Machine-learning estimates, not calculations

Crystal & Method & Remark & Work of separation [J/m²] \\
\hline
film of FeSn(20-21) [P6/mmm] on Ti(0001) [P6$_{3}$/mmc] & ML-estimated r2SCAN+rVV10 & - & 3.6 \\
film of SrTe(100) [Fm-3m] on BiOF(001) [P4/nmm] & ML-estimated r2SCAN+rVV10 & - & 0.6 \\
film of Ti$_{2}$AlC(0001) [P6$_{3}$/mmc] on Ac$_{2}$O$_{3}$(01-11) [P-3m1] & ML-estimated r2SCAN+rVV10 & this method failed a lab check: work of separation & 1.6 \\
film of MgCl$_{2}$(0001) [P-3m1] on Ba$_{3}$Nb$_{2}$O$_{8}$(0001) [R-3m] & ML-estimated r2SCAN+rVV10 & - & 0.2 \\